Mo alloyed with Be (T = 400 K) by ML-r2SCAN → free energy of segregation to grain boundaries -1.4 eV
Mo alloyed with Nb (T = 550 K) by ML-r2SCAN → free energy of segregation to grain boundaries -0.1 eV
Al alloyed with Se (T = 550 K) by ML-r2SCAN → free energy of segregation to grain boundaries -0.9 eV
Co alloyed with Pt (T = 450 K) by ML-r2SCAN → free energy of segregation to grain boundaries -0.3 eV